RbLiZrF6 (#163) was studied in ML-r2SCAN meta-GGA, where its bandgap pressure coefficient α_P equals 25 meV/GPa.